1. Li8As2Te [P212121]: ML-HSE06 with spin-orbit coupling where it matters, over all directions electron band mass 0.50 m_0